Within ML-r²SCAN+rVV10 with HSE06 band edges, Fm-3m Pd(111) on Pnma CuSbS2(001) (remark: this method failed a lab check) is found to have an n-type SBH of 0.71 eV.